Estimates from a network trained on simulations (not simulated directly):

When TaO4 (11-1) (C2/c, no. 15) (from the bulk band edges) is calculated with ML-HSE06, the E_vac − E_VBM is 8.86 eV.
We ran ML-HSE06 on NaGeB6 (101) (Imma, no. 74) (from the bulk band edges) and found that its E_vac − E_VBM is 5.33 eV.
We ran ML-r2SCAN+U on TiZnCu3Ge3O12 (001) (C2/m, no. 12) (from the bulk band edges) and found that its E_vac − E_VBM is 7.24 eV.
When the (001) surface of SiOS (C2/m) (from the bulk band edges) is calculated with ML-r2SCAN+rVV10, the E_vac − E_VBM is 6.81 eV.
When Na5Nb2Ag5O10 (010) (P2_1/m, no. 11) (from the bulk band edges) is calculated with ML-r2SCAN, the E_vac − E_VBM is 4.36 eV.
When LaHf2O4F (001) (Cc, no. 9) (from the bulk band edges) is calculated with ML-r2SCAN, the E_vac − E_VBM is 3.15 eV.
We ran ML-HSE06 on SrGe(PO4)2 (001) (C2/m, no. 12) (from the bulk band edges) and found that its E_vac − E_VBM is 5.26 eV.
When Mn3(VO4)2 (10-2) (P2_1/c, no. 14) (from the bulk band edges) is calculated with ML-r2SCAN+U, the E_vac − E_VBM is 6.49 eV.
When the (102) surface of MgHg2CdTe4 (I-42m) (from the bulk band edges) is calculated with ML-HSE06, the E_vac − E_VBM is 5.68 eV.
We ran ML-r2SCAN on C9H9N5O3 (010) (Cc, no. 9) (from the bulk band edges) and found that its E_vac − E_VBM is 5.83 eV.
We ran ML-r2SCAN+rVV10 on Np2OCl8 (110) (Immm, no. 71) (from the bulk band edges) and found that its E_vac − E_VBM is 7.72 eV.
When Sn2GeSe4 (101) (Pnma, no. 62) (from the bulk band edges) is calculated with ML-r2SCAN, the E_vac − E_VBM is 4.80 eV.
We ran ML-HSE06 on the (011) surface of SbO(PO4) (P2_12_12_1, no. 19) (from the bulk band edges) and found that its E_vac − E_VBM is 9.87 eV.
When ZrTe2S6 (10-11) (C2/m, no. 12) (from the bulk band edges) is calculated with ML-r2SCAN+rVV10, the E_vac − E_VBM is 5.80 eV.
We ran ML-HSE06 on Sr2ScInS5 (100) (Cmc2_1, no. 36) (from the bulk band edges) and found that its E_vac − E_VBM is 5.72 eV.
We ran ML-r2SCAN on Sr2InSbO6 (111) (Fm-3m, no. 225) (from the bulk band edges) and found that its E_vac − E_VBM is 4.68 eV.
We ran ML-HSE06 on AuSbS4 (110) (C2/c, no. 15) (from the bulk band edges) and found that its E_vac − E_VBM is 5.92 eV.
When the (101) surface of K4Ru2OF10 (I4/mmm) (from the bulk band edges) is calculated with ML-HSE06, the E_vac − E_VBM is 5.87 eV.
When Cu2MgGeSe4 (001) (I-42m, no. 121) (from the bulk band edges) is calculated with ML-HSE06, the E_vac − E_VBM is 5.34 eV.
When the (101) surface of Mg4GeN4 (P-1) (from the bulk band edges) is calculated with ML-HSE06, the E_vac − E_VBM is 4.87 eV.
When CaYAlO4 (100) (Aem2, no. 39) (from the bulk band edges) is calculated with ML-r2SCAN, the E_vac − E_VBM is 4.75 eV.
When the (10-12) surface of CaMgV4F24 (P31c) (from the bulk band edges) is calculated with ML-r2SCAN+U, the E_vac − E_VBM is 10.60 eV.
We ran ML-HSE06 on Zn3SnO5 (110) (Pmn2_1, no. 31) (from the bulk band edges) and found that its E_vac − E_VBM is 7.32 eV.
We ran ML-HSE06 on the (010) surface of Zn4B6S12Te (P-1) (from the bulk band edges) and found that its E_vac − E_VBM is 6.40 eV.
We ran ML-r2SCAN on NiF2 (110) (P4_2/mnm, no. 136) (from the bulk band edges) and found that its E_vac − E_VBM is 8.52 eV.
We ran ML-HSE06 on SnPS (101) (Pnma, no. 62) (from the bulk band edges) and found that its E_vac − E_VBM is 5.22 eV.
When Mg2CdAs2 (010) (Ibam, no. 72) (from the bulk band edges) is calculated with ML-HSE06, the E_vac − E_VBM is 4.63 eV.
When Sr2MgCu3O6 (100) (Amm2, no. 38) (from the bulk band edges) is calculated with ML-HSE06, the E_vac − E_VBM is 4.71 eV.
We ran ML-r2SCAN on Mg2TiO4 (100) (Pnma, no. 62) (from the bulk band edges) and found that its E_vac − E_VBM is 6.08 eV.
We ran ML-r2SCAN on the (210) surface of AlOF (P41212) (from the bulk band edges) and found that its E_vac − E_VBM is 9.14 eV.
We ran ML-r2SCAN+rVV10 on Li6AcSb3 (01-15) (R-3m, no. 166) (from the bulk band edges) and found that its E_vac − E_VBM is 3.63 eV.
We ran ML-HSE06 on KDyCdTe3 (010) (Cmcm, no. 63) (from the bulk band edges) (remark: 4f levels left out) and found that its E_vac − E_VBM is 3.60 eV.